ML estimates for real and hypothetical materials.

ML-r²SCAN gives Ta4TeB(102) surface (space group P4/nbm, #125) a WF of 3.93 eV.

ML-r2SCAN+rVV10 predicts that amorphous As0.22Se0.31S0.47 (remark: a learned potential made the glass) has an elastic modulus of 12.0 GPa.

ML-r2SCAN+U and HSE06 predicts that Y2CuO4 (space group I4/mmm, #139) has a static εr of 17.4.

ML-r2SCAN+rVV10 with HSE06 band edges predicts that an orthorhombic TiGe2 (010) contact to monoclinic AlGa3N4 (010) [wurtzite (11-20)] (remark: this method failed a lab check) has an electron injection barrier of 1.31 eV.

ML-RPBE predicts that RhIrGe(111) surface (space group Fm-3m, #225) has an E_ads of OH (RPBE) of 0.42 eV.

ML-r2SCAN+D3 gives amorphous As29Se39S32 (remark: a learned potential made the glass) an E_form of 0.00 eV atom⁻¹.

ML-r2SCAN+rVV10 predicts that SrIrBr6 (space group P4/n, #85) has an enthalpy of formation of -1.00 eV atom⁻¹.

ML-r2SCAN+rVV10 gives BiGaS3 (space group Pm, #6) an electron band mass of 0.42 m₀.

ML-HSE06 predicts that Cu2CaSiTeSe3 (space group Cm, #8) has a predicted bandgap of 2.03 eV.

ML-r²SCAN gives WFe2B2(111) surface (space group P4/mbm, #127) a surface energy σ of 2.89 J/m^2.

ML-r2SCAN+rVV10 predicts that a tetragonal VNi3 (001)/tetragonal AlInP2 (100) [zincblende (110)] junction (remark: this method failed a lab check) has an ideal work of separation (W_sep) of 3.21 J/m^2.

an ML model of a dielectric-dependent hybrid + spin-orbit coupling gives SrHf0.25Ti0.75O3/K0.5Na0.5TaO3 on Ba0.5Pb0.5TiO3(001) (remark: this method failed a lab check) a barrier height for holes going from SrHf0.25Ti0.75O3 to K0.5Na0.5TaO3 of 0.20 eV.